# Values estimated by a neural network for known or invented materials (not calculations)

According to ML-r2SCAN+rVV10, the S-terminated Ti₂SC(0001)/Rh(001) interface (remark: this method failed a lab check) has an ideal work of separation (W_sep) of 2.86 J m-2.

According to ML-r2SCAN+rVV10, the CaWO₄(001)/Co(0001) interface (remark: this method failed a lab check) has an ideal work of separation (W_sep) of 0.76 J m-2.

According to ML-r²SCAN, HgAlPSe [R3m] has an orientation-averaged linear expansion coefficient α(300 K) of 5.2 10⁻⁶/K.

According to ML-r²SCAN, a V_O⁰ center in PtSn₂O₆ [P4₂/mnm] (O-rich regime) has a formation energy E_f of 3.32 eV.

At the ML-r²SCAN level, a V_Ge⁰ center in germanium (Ge) [I4/mmm] (Ge-rich regime) shows a formation energy E_f of 1.70 eV.

At the ML-r²SCAN level, La₃AlO₆ [Cmc2₁] (remark: without LO-TO splitting) shows a highest optical phonon frequency at Γ of 724 cm⁻¹.

At the ML-r2SCAN+rVV10 level, the (11-20) surface of Zr₅Sn₃In [P6₃/mcm] shows a surface energy per unit area of 1.78 J m-2.

At the ML-r²SCAN level, melt-quenched amorphous Hf–Te–O (23.7 at.% Hf, 9.7 at.% Te and 66.7 at.% O) (remark: a learned potential made the glass) shows an εs of 17.9.

According to ML-r2SCAN+rVV10 with HSE06 band edges, tetragonal TaO₂(110)/cubic Cu₃NbSe₄(100) (remark: this method failed a lab check) has an n-SBH of 0.75 eV.

At the ML model of a dielectric-dependent hybrid with spin–orbit coupling level, La0.5Bi0.5InO3/K0.5Na0.5SbO3 on YIn0.75Lu0.25O3(001) (remark: this method failed a lab check) shows a conduction band offset (K₀.₅Na₀.₅SbO₃ relative to La₀.₅Bi₀.₅InO₃) of -3.05 eV.

At the ML-r²SCAN level, amorphous Si77Y23 oxynitride with 27% N (remark: a learned potential made the glass) shows an estimated band gap Eg including band-tail states of 3.70 eV.

At the ML-r²SCAN level, yttrium in copper at 550 K shows a Gibbs energy of GB segregation of -1.45 eV.